compound & symmetry & theory & tensile modulus [GPa] \\
\hline
K2TaV3O11 & P1 & ML-DFT (r2SCAN) & 59 \\
Th3Bi2Sb & P-3m1 & ML-r2SCAN+rVV10 & 86 \\
tetragonal MnGa14SnP16 & No. 121 & ML-DFT (r2SCAN) & 124 \\
monoclinic Sr3YCr3GeBi7 & No. 6 & ML-r2SCAN+rVV10 & 57 \\
hexagonal HoNi6Ge4 & No. 187 & ML-DFT (r2SCAN) & 163 \\
tetragonal MnGa3Mo16 & No. 87 & ML-DFT (r2SCAN) & 292 \\
trigonal CeMnBr6 & No. 162 & ML-r2SCAN+U+rVV10 & 19.5 \\
orthorhombic Sc5PSe4 & No. 71 & ML-DFT (r2SCAN) & 130 \\